These calculated values have been blurred a little, so none is exact

According to approximate HSE06, a nearest-neighbor F$_{O}$–V$_{O}$ pair in monoclinic hafnia (No. 14) has a binding energy (positive if they attract) (F_O(+1) + v_O(+1) → F_O–v_O(+2)) of -0.38 eV. At the approximate HSE06 level, a nearest-neighbor O$_{C}$–Sc$_{Si}$ pair in 4H-silicon carbide (No. 186) shows a binding energy (positive if they attract) (O_C(+2) + Sc_Si(-1) → O_C–Sc_Si(+1)) of 2.48 eV.